Calculated results with some random noise added

With approximate HSE06, we obtain for a complex of substitutional Al on the Hf sublattice and Sn on the Hf site in monoclinic HfO2 a binding energy of the neutral pair of 0.48 eV.